Properties predicted by machine learning for materials that may not exist (not calculations).

At the ML-r²SCAN level, LaHfAgRh6 in No. 87 shows a DOS(EF) (with SOC) of 0.82 per eV per atom.

At the ML-r²SCAN level, Y2NiRhBi4 in No. 38 shows a DOS(EF) (with SOC) of 0.449 per eV per atom.

According to ML-r²SCAN, BaAg6Al4 in No. 31 has a DOS(EF) (with SOC) of 0.372 per eV per atom.

According to ML-r2SCAN+rVV10, ZnNiMnTe3 in No. 11 has a DOS(EF) (with SOC) of 0.398 per eV per atom.

At the ML-r²SCAN level, SnPd6Te in No. 123 shows a DOS(EF) (with SOC) of 0.628 per eV per atom.

According to ML-r²SCAN, Fe2Sn2Rb in No. 156 has a DOS(EF) (with SOC) of 0.477 per eV per atom.

At the ML-r²SCAN level, Ti5TaPt2 in No. 115 shows a DOS(EF) (with SOC) of 0.68 per eV per atom.

According to ML-r2SCAN+rVV10, NiY2Te4 in No. 1 has a DOS(EF) (with SOC) of 0.114 per eV per atom.

At the ML-r²SCAN level, Ba2PtSi2 in No. 127 shows a DOS(EF) (with SOC) of 0.405 per eV per atom.

According to ML-r²SCAN, Ti4Nb10Al9Ga24Sn9 in P-1 has a DOS(EF) (with SOC) of 0.255 per eV per atom.

At the ML-r2SCAN+U level, BiCoSbO6 in No. 102 shows a DOS(EF) (with SOC) of 0.0480 per eV per atom.

According to ML-r2SCAN+rVV10, LaBaSn2P2 in No. 99 has a DOS(EF) (with SOC) of 0.296 per eV per atom.